Values estimated by a neural network:

monoclinic Li₂TiSnO₁₀As₂ (P2₁/m) / ML-HSE06, on the structure from r2SCAN+rVV10 / electronic dielectric constant 3.33
ScFePO5 (R3m) / ML-hybrid DFT (HSE06) / electronic dielectric constant 3.22
Na5InO4 (Pbca) / ML-r2SCAN+U and HSE06 / electronic dielectric constant 2.76
rhombohedral IrMnCaO₆ (R3̄m) / ML-hybrid DFT (HSE06) / electronic dielectric constant 6.60